Surrogate-model predictions

With ML-estimated HSE06, we obtain for interstitial H next to interstitial Li in wurtzite ZnO an association energy for H_i(+1) + Li_i(+1) + 2 e⁻ → H_i–Li_i(0) of -0.32 eV. Calculations on a Cr_i interstitial paired with an extra, interstitial iron atom in zinc-blende ZnS [F-43m] with surrogate HSE06 yield a binding energy for Cr_i(+1) + Fe_i(+1) → Cr_i–Fe_i(+2) of 0.04 eV. Calculations on a nearest-neighbor pair of interstitial H and substitutional P on the La sublattice in rhombohedral LaAlO3 [R-3c] with surrogate HSE06 yield a binding energy for P_La(0) + H_i(+1) → P_La–H_i(+1) of 1.43 eV. Calculations on Fe on Ti's site next to Fe on Ti's site in tetragonal SrTiO3 with surrogate HSE06 yield an energy released by the reaction Fe_Ti(-1) + Fe_Ti(+1) → Fe_Ti–Fe_Ti(0) of 0.18 eV. With ML-predicted r2SCAN, we obtain for Bi on C moving with a neighbouring V_C with charge 0 in SiC [P63mc] (4H) a rate-limiting migration barrier of 5.14 eV. With estimated HSE06, we obtain for Sn on Ge's site next to interstitial Mn in SiGe, ordered as zinc blende (the real alloy is random) a neutral-state association energy of 0.1 eV. With ML-predicted HSE06, we obtain for Te occupying one S site directly beside substitutional Br on the S site in bulk 2H-MoS2 a stabilization energy of the pair in Br_S(+1) + Te_S(0) → Br_S–Te_S(+1) of -0.06 eV. Calculations on interstitial Mn atoms [+3] in CdTe (zinc-blende) with surrogate r2SCAN yield a migration barrier of 0.75 eV. With ML-HSE06, we obtain for the nearest-neighbour pair of substitutional Cl on the O site and Nb at a site normally held by Al in θ-Al2O3 a binding energy (positive if they attract) (between neutral defects) of 1.54 eV. Calculations on Na on Hf's site next to Na on Hf's site in HfZrO4 [Pc] (an ordered alloy) with ML-predicted HSE06 (remark: shallow levels aren't counted) yield a ε(-4/-6) referenced to the valence band edge of 2.29 eV. With ML-HSE06 hybrid DFT, we obtain for a pair made of a germanium interstitial and an interstitial vanadium atom in Ge-I (remark: shallow levels aren't counted) a transition level above valence band (+1/0) of 0.62 eV. With ML-HSE06, we obtain for a complex of Mo occupying one Si site and the Be_i defect at nearest-neighbour separation in diamond cubic Si [Fd-3m] (remark: shallow levels aren't counted) a transition level below conduction band (+2/+1) of 0.6 eV. With surrogate r2SCAN, we obtain for the +1 state of Mn in interstitial configuration in ZrO2 (monoclinic) an energy barrier for diffusion (excluding formation) of 2.92 eV. With ML-HSE06, we obtain for interstitial silicon beside a N_O substitution in orthorhombic Si2N2O a binding energy associated with N_O(0) + Si_i(+2) → N_O–Si_i(+2) of 2 eV. Calculations on Cl on the N sublattice adjacent to P on the N sublattice in w-AlN with surrogate HSE06 (remark: shallow levels aren't counted) yield a +2/0 level, VBM-referenced of 4.68 eV. Calculations on Sn on La's site next to Y on La's site in hexagonal La2O3 [P-3m1] with estimated HSE06 (remark: shallow levels aren't counted) yield a (+1/-1) level measured from the valence band maximum of 3.63 eV. Calculations on Ge occupying one Ga site immediately neighbouring the Be_i defect in wurtzite GaN [P63mc] with ML-predicted HSE06 yield a stabilization energy of the pair in Ge_Ga(+1) + Be_i(+2) → Ge_Ga–Be_i(+3) of -1.04 eV. Calculations on the first-neighbour pair formed by S at a site normally held by N and interstitial O in β-Si3N4 with ML-estimated HSE06 yield a neutral complex dissociation energy of 3.61 eV. Calculations on vanadium interstitial migration in monoclinic HfO2 [P2_1/c] (charge state +2) with ML-estimated r²SCAN yield a migration barrier of 2.97 eV. With estimated HSE06, we obtain for Sr on Si's site next to Zr on Si's site in α-quartz SiO2 a binding energy with pair and constituents neutral of 1.13 eV. With ML-HSE06, we obtain for a complex of Te in place of one P atom and the P vacancy in ZB InP a pair binding energy at total charge 0 of 0.65 eV. With estimated HSE06, we obtain for the Hf_Ga-Si_Sb complex in zinc-blende GaSb a binding energy (positive if they attract) (Hf_Ga(+1) + Si_Sb(-1) → Hf_Ga–Si_Sb(0)) of 0.37 eV. Calculations on Au(i)(+1) in bulk 2H-WSe2 with ML-estimated r2SCAN yield a kinetic barrier to long-range diffusion of 0.78 eV. Calculations on substitutional As on the O site immediately neighbouring the V_O defect in β-Ga2O3 with ML-HSE06 (remark: shallow levels aren't counted) yield a thermodynamic charge transition level (+1/-1) from the valence band of 3.33 eV. Calculations on Mn on Si's site next to Zr on Si's site in hafnon, HfSiO4 with estimated HSE06 yield an equilibrium binding energy at mid-gap of 0.23 eV. Calculations on the As_O-Sc_In complex in cubic In2O3 with surrogate HSE06 (remark: shallow levels aren't counted) yield a transition level above valence band (+1/0) of 2.14 eV. With ML-estimated HSE06, we obtain for Re replacing a Ti atom next to Sc at a Ti site in rutile (TiO2) a complex binding energy, Re_Ti(+3) + Sc_Ti(0) → Re_Ti–Sc_Ti(+3) of 0.09 eV. Calculations on interstitial O beside Nb at a B site in BN [F-43m] with ML-HSE06 (remark: shallow levels aren't counted) yield a ε(0/-1) above the valence band maximum of 4.35 eV. Calculations on Li on the Sc sublattice paired with Al at a site normally held by Sc at nearest-neighbour distance in cubic Sc2O3 with estimated HSE06 yield an association energy for Al_Sc(0) + Li_Sc(-2) → Al_Sc–Li_Sc(-2) of 0.21 eV. Calculations on the -1 state of As_int in SnO (tetragonal) with ML-predicted HSE06 yield a migration energy of 0.97 eV. With ML-estimated HSE06, we obtain for a Mg atom occupying a Ge site beside a Be atom occupying a Ge site in alpha-quartz GeO2 (remark: shallow levels aren't counted) a CBM-referenced depth of ε(-3/-4) of 0.78 eV.